* β-(AlxIn1−x)2O3 (x = 0.75)/β-Al0.25In0.25Ga1.5O3 heterojunction on β-Al0.75Ga1.25O3(−201): an ML model of a dielectric-dependent hybrid + SOC (remark: this method failed a lab check) E_c(β-Al0.25In0.25Ga1.5O3) - E_c(β-Al1.5In0.5O3) -0.86 eV
* Fe8Sn3As4 (001) [I4/m, tetragonal]: ML-DFT (r2SCAN) WF 4.60 eV
* CdBi4As4S [R3m, rhombohedral]: ML-r2SCAN, quasi-harmonic to first order r²SCAN orientation-averaged coefficient of linear thermal expansion at 300 K 10.5 ×10⁻⁶ K⁻¹
* Gd2ReO5 [P4/n, tetragonal], neutral point defect V_O, μ_O at the O-rich limit: ML-DFT (r2SCAN) defect formation enthalpy ΔH_f 4.67 eV
* CsAcTeSe [R3m, rhombohedral], neutral point defect V_Se, μ_Se at the Se-rich limit: ML-r2SCAN+rVV10 defect formation enthalpy ΔH_f 5.20 eV
* GaSbO4 [Pbcn, orthorhombic]: ML-DFT (r2SCAN) average lattice thermal conductivity κ_L at 300 K without isotope scattering (Boltzmann transport equation, r2SCAN) 17.2 W m⁻¹ K⁻¹
* Ta2Ir2InBi (001) [I-42d, tetragonal], from the bulk band edges: ML-hybrid DFT (HSE06) ionisation energy 4.63 eV
* GaAs0.3125Sb0.6875/In0.1875Al0.8125As on Ge(110): ML-HSE06 + SOC (remark: this method failed a lab check) E_c(In0.1875Al0.8125As) - E_c(GaAs0.3125Sb0.6875) 0.05 eV
* SiO2/HfO2 (amorphous, oxide dipole layer with Cs/Ta = 50/50): ML-DFT (r2SCAN) (remark: a learned potential made the glass; this method failed a lab check; the HfO2 is largely crystalline) ΔV_th -1.194 V
* ZrMn6Ge6 (201) [Pnma, orthorhombic]: ML-DFT (r2SCAN) surface energy γ 1.43 J/m²
* bilayer Ge2Bi2S5: ML-r2SCAN+rVV10 (remark: this method failed a lab check) W_sep 0.295 J/m²
* SnS2 [P-3m1], interstitial Sn, in the growth that favours it most: ML-r2SCAN+rVV10 with HSE06 band edges (remark: further charges may be stable) midgap formation energy 0.17 eV